Output of a DFT surrogate for known or invented materials (not simulated directly)

With ML-r2SCAN+rVV10, we obtain for amorphous Ag30In20Te50 (at.%) (remark: a learned potential made the glass) a density (d) of 6.66 g/cm^3.

Calculations on amorphous (Ta2O5)0.78(Al2O3)0.22 with ML-r2SCAN+rVV10 (remark: a learned potential made the glass) yield a density (d) of 6.82 g/cm^3.

Calculations on amorphous Ge9Se57S24Te10 with ML-r2SCAN+rVV10 (remark: a learned potential made the glass) yield a density (d) of 3.92 g/cm^3.

With ML-r2SCAN+rVV10, we obtain for amorphous (SnO2)0.718(Al2O3)0.205(In2O3)0.077 (remark: a learned potential made the glass) a density (d) of 5.80 g/cm^3.

With ML-r2SCAN+rVV10, we obtain for amorphous Ge11As6Te83 (remark: a learned potential made the glass) a density (d) of 5.53 g/cm^3.

With ML-r2SCAN+rVV10, we obtain for amorphous Hf0.59Al0.41O1.664N0.088 (remark: a learned potential made the glass) a density (d) of 7.48 g/cm^3.

Calculations on amorphous (GeO2)0.91(WO3)0.09 with ML-r2SCAN+rVV10 (remark: a learned potential made the glass) yield a density (d) of 3.85 g/cm^3.

With ML-r2SCAN+rVV10, we obtain for amorphous Sb20As26Se35Pb19 (remark: a learned potential made the glass) a density (d) of 5.90 g/cm^3.

With ML-r2SCAN+rVV10, we obtain for amorphous Ge43As31Te18Se8 (remark: a learned potential made the glass) a density (d) of 5.17 g/cm^3.

Calculations on amorphous (In2O3)0.607(SnO2)0.291(Al2O3)0.103 with ML-r2SCAN+rVV10 (remark: a learned potential made the glass) yield a density (d) of 6.49 g/cm^3.

With ML-r2SCAN+rVV10, we obtain for amorphous (Ga2O3)0.923(MgO)0.077 (remark: a learned potential made the glass) a density (d) of 5.17 g/cm^3.

Calculations on Fe57Ni28Hf15 glass with ML-DFT-r2SCAN (remark: a learned potential made the glass) yield a density (d) of 9.66 g/cm^3.